# A fitted model's guesses for materials that may not exist (not calculations)

ML-r²SCAN gives CrIr2Rh4 [Pm-3m, no. 221] an αV/3 at room temperature of 8 ×10⁻⁶ K⁻¹.

ML-r²SCAN gives Na4Pu3ZrS8 [R-3m, no. 166] an αV/3 at room temperature of 18 ×10⁻⁶ K⁻¹.